In place of calculations or measurements, all entries below give a machine-learned model's estimate of what the named method would yield. Some random noise has been added.

Based on ML-estimated DFT-HSE06, the interstitial trapping energy for Ni at an interstitial site trapped by a vacant site bordered by four B in substitutional positions in diamond-cubic Ge (Fd-3m) (remark: all defects neutral) is estimated at 1.89 eV.
For the Ta-Co pair (Ta_Ge–Co_i) in diamond-cubic Ge (Fd-3m), the ML-estimated DFT-HSE06 Eb for neutral defects (positive means attraction) is 1.5 eV.
Going by ML-estimated DFT-HSE06, the cluster binding energy (isolated neutral vacancy and dopants minus the neutral cluster) for the dopant-decorated vacancy C3SiV in diamond-cubic germanium (Fd-3m) should be 0.3 eV.
ML-estimated DFT-HSE06 puts the binding energy (positive if they attract) (between neutral defects) for the complex formed by an interstitial platinum atom and boron at a substitutional site in diamond cubic Si (Fd-3m) at about 1.26 eV.
The entry for the (N_Si + Sc_Si) complex in zinc blende SiGe (long-range-ordered alloy) records the ML-estimated DFT-HSE06 E_bind (neutral defects, energy released on pairing) as 1.4 eV.
Note on a vacancy of Ge next to interstitial Zr in zinc-blende SiGe (F-43m, an ordered alloy): binding energy Eb for neutral defects (energy cost of separating the pair) with ML-estimated DFT-HSE06 is 2.9 eV.
The ML-estimated DFT-HSE06 result for the attachment energy (one extra neutral interstitial joining a neutral cluster, positive if bound) of the complex formed when an interstitial O atom joins the Bi4V complex in silicon-I is 1.08 eV.
The ML-estimated DFT-HSE06 functional places the total complex binding energy (summed formation energies of the neutral constituents minus that of the neutral cluster) for a vacancy decorated with one Bi and three Se on adjacent substitutional sites in diamond-cubic Ge (Fd-3m) at about 7.9 eV.
The binding energy (positive if they attract) (between neutral defects) for a vacancy of Ge next to Zr on Ge's site in zinc-blende SiGe (F-43m, an ordered alloy), according to ML-estimated DFT-HSE06, is 2.8 eV.
In the case of a Sc–O defect pair (Scᵢ–Oᵢ) in Si, the binding energy of the complex (neutral pair from neutral constituents, > 0 is attractive) from ML-estimated DFT-HSE06 is 0.9 eV.
The ML-estimated DFT-HSE06 value of the binding energy Eb (energy released on pairing) for neutral pair from neutral constituents for substitutional Sr on the Si site next to substitutional Bi on the Si site in zinc-blende Si₀.₅Ge₀.₅ (ordered alloy structure) is 1.07 eV.
For interstitial W next to interstitial W in diamond cubic Si (Fd-3m), the E_bind (neutral pair from neutral constituents, isolated defects minus complex) expected from ML-estimated DFT-HSE06 is 0.81 eV.
Evaluating the E_bind (positive if bound) for neutral pair from neutral constituents for the Va_Si–Na_Si complex in zinc-blende GeSi (ordered alloy) with ML-estimated DFT-HSE06 gives about 2.53 eV.
For Cr on Ge's site next to interstitial S in zinc-blende SiGe (F-43m, an ordered alloy), the association energy for neutral defects (positive means attraction) expected from ML-estimated DFT-HSE06 is about 1.8 eV.
